Surrogate-model predictions

| Crystal | Method | Work of separation [J/m²] |
|---|---|---|
| I4/mcm Co₂B(101) deposited on I4/mcm Fe₂B(101) | ML-estimated r2SCAN+rVV10 | 4.54 |
| P6/mmm AlB₂(0001) deposited on P6₃/mmc ZrNi₃(101̄1) | ML-estimated r2SCAN+rVV10 | 5.1 |